Machine-learning estimates, not calculations

At the estimated r2SCAN+rVV10 level, Cu3Au(111) on CaF2(110) (fluorite structure) (remark: this method failed a lab check: a work of adhesion's change between two substrates) shows a W_sep of 0.55 J/m². According to estimated r2SCAN+rVV10, Pm-3m NiAl(111) on P6/mmm YGa2(0001) has a W_sep of 3.98 J/m². According to estimated r2SCAN+rVV10, the ZrH2(112)/Sn(100) interface has a W_sep of 1.89 J/m². At the estimated r2SCAN+rVV10 level, the SrSn2As2(0001)/cubic CdSe(110) interface (remark: this method failed a lab check: work of separation) shows a W_sep of 0.31 J/m².